Machine-learning estimates for possibly hypothetical materials (not simulated directly):

At the ML-r2SCAN+rVV10 with HSE06 band edges level, tetragonal AgYTe₂ (001) covered by fcc Ag (110) (remark: this method failed a lab check) shows a φBn of 0.51 eV.

According to ML-r2SCAN+rVV10 with HSE06 band edges, tetragonal CuInSe₂ (110) covered by tetragonal TaO₂ (100) (remark: this method failed a lab check) has a φBn of -0.18 eV.

At the ML-r2SCAN+rVV10 with HSE06 band edges level, cubic K₂Se (111) covered by orthorhombic Hf₃AlN (001) (remark: this method failed a lab check) shows a φBn of 0.07 eV.

According to ML-r2SCAN+rVV10 with HSE06 band edges, rock-salt TbN (100) covered by TiSi₂ (021) [Cmcm] (remark: this method failed a lab check; 4f levels left out) has a φBn of -0.30 eV.

At the ML-r2SCAN+rVV10 with HSE06 band edges level, rhombohedral B (011̄2) covered by cubic ScPt (111) (remark: this method failed a lab check) shows a φBn of 1.38 eV.

At the ML-r2SCAN+rVV10 with HSE06 band edges level, Fm-3m Pt(100) on Fm-3m KBr(100) (remark: this method failed a lab check) shows a φBn of 2.27 eV.

At the ML-r2SCAN+rVV10 with HSE06 band edges level, zinc-blende BeTe (100) covered by cubic TiW (100) [bcc (100)], fit 2 (remark: this method failed a lab check) shows a φBn of 1.45 eV.

At the ML-r2SCAN+rVV10 with HSE06 band edges level, Cmcm YGe(001) on C2/m ZnV2O6(10-1) (remark: this method failed a lab check) shows a φBn of 0.44 eV.

According to ML-r2SCAN+rVV10 with HSE06 band edges, orthorhombic SiSe₂ (100) covered by cubic YB₁₂ (100) (remark: this method failed a lab check) has a φBn of 0.58 eV.

According to ML-r2SCAN+rVV10 with HSE06 band edges, P-3m1 Ta2C(0001) on P42/mnm GeO2(110), fit 3 (remark: this method failed a lab check) has a φBn of 0.23 eV.

At the ML-r2SCAN+rVV10 with HSE06 band edges level, cubic SrO (100) covered by C15 ScNi₂ (100) (remark: this method failed a lab check) shows a φBn of 0.73 eV.

According to ML-r2SCAN+rVV10 with HSE06 band edges, orthorhombic Bi₂S₃ (100) covered by hexagonal Ni₃N (101̄1) (remark: this method failed a lab check) has a φBn of 0.08 eV.

At the ML-r2SCAN+rVV10 with HSE06 band edges level, I41/amd MoB(001) on Fm-3m Na2S(111) (remark: this method failed a lab check) shows a φBn of 1.22 eV.

At the ML-r2SCAN+rVV10 with HSE06 band edges level, Im-3m Cr(110) on Fm-3m CaF2(111) (remark: this method failed a lab check) shows a φBn of 2.73 eV.

At the ML-r2SCAN+rVV10 with HSE06 band edges level, monoclinic Cu₂GeSe₃ (010) covered by rhombohedral NiS (101̄1) (remark: this method failed a lab check) shows a φBn of 0.11 eV.

According to ML-r2SCAN+rVV10 with HSE06 band edges, tetragonal Cu₂HgSiTe₄ (110) covered by fcc Al (110) (remark: this method failed a lab check) has a φBn of 0.25 eV.

At the ML-r2SCAN+rVV10 with HSE06 band edges level, tetragonal Si₃Ge (110) [diamond structure (100)] covered by cubic BaMoO₃ (100) (remark: this method failed a lab check) shows a φBn of 0.59 eV.

According to ML-r2SCAN+rVV10 with HSE06 band edges, rhombohedral Ga₂O₃ (0001) covered by hexagonal YB₂ (112̄0) (remark: this method failed a lab check) has a φBn of 0.42 eV.

According to ML-r2SCAN+rVV10 with HSE06 band edges, cubic CdTe (110) covered by C40 NbGe₂ (101̄0) (remark: this method failed a lab check) has a φBn of 0.27 eV.

According to ML-r2SCAN+rVV10 with HSE06 band edges, cubic CsHgF₃ (100) covered by cubic ZrMo₂ (110) (remark: this method failed a lab check) has a φBn of -0.26 eV.

According to ML-r2SCAN+rVV10 with HSE06 band edges, rock-salt MgO (100) covered by tetragonal TaP (001), fit 2 (remark: this method failed a lab check) has a φBn of 2.24 eV.

According to ML-r2SCAN+rVV10 with HSE06 band edges, P4/mmm TiAl(110) on F-43m BAs(110) (remark: this method failed a lab check) has a φBn of 1.22 eV.

At the ML-r2SCAN+rVV10 with HSE06 band edges level, Pmmn TaNi3(010) on P-3m1 Ge2Sb2Te5(0001) (remark: this method failed a lab check) shows a φBn of 0.08 eV.

According to ML-r2SCAN+rVV10 with HSE06 band edges, P63/mmc PtSn(10-10) on P21/c La2Si2O7(001) (remark: this method failed a lab check) has a φBn of 3.18 eV.

According to ML-r2SCAN+rVV10 with HSE06 band edges, NaNbO₃ (100) [Amm2] covered by bcc Ta (110), fit 2 (remark: this method failed a lab check) has a φBn of -0.01 eV.

At the ML-r2SCAN+rVV10 with HSE06 band edges level, cubic PtP₂ (100) covered by tetragonal CrO₂ (110) (remark: this method failed a lab check) shows a φBn of 1.19 eV.

At the ML-r2SCAN+rVV10 with HSE06 band edges level, orthorhombic Ag₂GeO₃ (001) covered by TiSi₂ (010) [Cmcm] (remark: this method failed a lab check) shows a φBn of -0.07 eV.

At the ML-r2SCAN+rVV10 with HSE06 band edges level, zinc-blende AlSb (100) covered by bcc Ta (110) (remark: this method failed a lab check) shows a φBn of 1.08 eV.

At the ML-r2SCAN+rVV10 with HSE06 band edges level, cubic KTaO₃ (110) covered by CsCl-type TbZn (110) (remark: this method failed a lab check; 4f levels left out) shows a φBn of -0.27 eV.

At the ML-r2SCAN+rVV10 with HSE06 band edges level, trigonal La₂O₃ (0001) covered by TaN (101̄0) [P6̄2m], fit 2 (remark: this method failed a lab check) shows a φBn of 1.59 eV.

According to ML-r2SCAN+rVV10 with HSE06 band edges, P63/mmc Mg(0001) on P213 RuSi(110) (remark: this method failed a lab check) has a φBn of 0.39 eV.

According to ML-r2SCAN+rVV10 with HSE06 band edges, hexagonal MoS₂ (0001) covered by hexagonal Ho (101̄0) (remark: this method failed a lab check; 4f levels left out) has a φBn of 0.56 eV.